ML-GGA-PBEsol predicts that the (103) surface plane of tetragonal SrCu2Ge2 (space group I4/mmm) has a WF of 3.7 eV. ML-r2SCAN+rVV10 with HSE06 band edges gives Cu(111) in contact with MgO(001) a barrier height ΦBn of 3.7 eV. ML-r2SCAN+rVV10 gives the cubic InP(110)/tetragonal Sr2TiO4(001) interface, lattice match 2 (remark: this method failed a lab check) an ideal work of separation of 0.6 J/m^2. ML-r²SCAN gives the (130) surface plane of orthorhombic Sc2Rh3Al (space group Cmmm) a WF of 3.8 eV. ML-r²SCAN predicts that the Rh host with Ta solute at T = 600 K has a free energy of grain boundary segregation of -0.2 eV. ML-RPBE predicts that the (001) surface plane of monoclinic SrLaMgFeO6 (space group P21/m) has an Ead of H using RPBE of -2.0 eV. ML-r²SCAN gives LaB6/BeTe(001) an interfacial energy γ of 0.9 J/m^2. ML-r²SCAN predicts that cubic MoMnOs2 (space group Fm-3m) has a rigidity modulus of 140 GPa.